Neural-network predictions for real and hypothetical materials:

Calculations on the (310) surface of GdAl2N3 [Cmc21] (from the bulk band edges) with ML-r2SCAN yield an ionization potential of 4.54 eV.